Output of a DFT surrogate.

Crystal; Symmetry; Functional; r2SCAN gap without SOC [eV]
monoclinic Ba3In2Te6; C2/c, no. 15; ML-r2SCAN meta-GGA; 1.71
BeCoSeO4; R-3; ML-r2SCAN meta-GGA; 2.43
ZnBr2; P42/mnm; ML-r2SCAN meta-GGA; 3.34
monoclinic La14O16(SO4)5; C2, no. 5; ML-r2SCAN meta-GGA; 4.41